We used a machine-learned model to estimate what the named method would give for every value below; these are not calculations or measurements. Some random noise has been added.

For the Ca–S complex (Ca(Si)–S(i)) in Si, ML-HSE06 gives the association energy for neutral pair from neutral constituents (isolated defects minus complex) as about 2.71 eV.
With the ML-HSE06 functional, the binding energy (positive if bound) for neutral pair from neutral constituents for Ge on In's site next to interstitial Na in bixbyite In2O3 (Ia-3) works out to -0.3 eV.
What does ML-HSE06 give for the E_bind (neutral defects, positive means attraction) of Cl_Si-Au_i in Si? 2.72 eV.
The ML-r2SCAN+rVV10 data give the relaxed work of separation (cost per unit area of detaching the film, with the impurity on the more favourable face) for the Ir(111)/ZnO(101̄0) (wurtzite type) junction incorporating Cl impurities at 6.0e14 cm⁻² (remark: this method failed a lab check: a work of adhesion's change between two substrates) as 0.6 J m-2.
Within the ML-HSE06 approximation, the complex binding energy (> 0 is attractive) for neutral pair from neutral constituents for Ba_Si–Ruᵢ in diamond cubic Si takes the value 2.58 eV.
Q: What is the ML-r2SCAN interfacial dopant segregation energy for C on the Si sublattice at the interface of TiAl (L10) on Si(001) (remark: an idealized interface)? A: -1.2 eV.
The ML-r2SCAN result for the segregation energy (best interface site versus semiconductor bulk, negative values favour pile-up) of an extra Hf atom between lattice sites at the interface of Sn (white tin) on Si(001) (remark: an idealized interface) is about -2.15 eV.
Turning to a layer of Co(0001) on a substrate of Ti-terminated PbTiO₃(100) (tetragonal perovskite type) with Ti at a coverage of 1/4 ML sandwiched between them (remark: not checked against measurements), the ML-r2SCAN relaxed work of separation (cost per unit area of detaching the film, with the impurity on the more favourable face) amounts to 2.68 J m-2.
The ML-HSE06 prediction for the Eb for neutral defects (isolated defects minus complex) of Cd on Hf's site next to S on O's site in HfO2 (Pca21) is about 1.2 eV.
We report the ML-HSE06 incremental binding energy (separate cluster and interstitial minus the combined complex, all neutral) for the Fe interstitial held at the vacancy-dopant cluster S2V in α-Ge as about 2.4 eV.
Entry for Sc on Si's site next to interstitial Hf in zinc-blende SiGe (F-43m, an ordered alloy): ML-HSE06 binding energy (positive if they attract) (between neutral defects) = 1.9 eV.
For reference, the ML-HSE06 defect-pair binding energy (all species neutral, positive for attraction) for a pair of adjacent defects in WSe₂ monolayer comprising one Nb atom adsorbed on the sheet and a single B atom replacing W is 5.1 eV.
